Compound & Space group & Method & Electron effective mass m* [m₀] \\
\hline
Ca₂CoSnF₈ & P2/m, monoclinic & ML-r2SCAN & 8 \\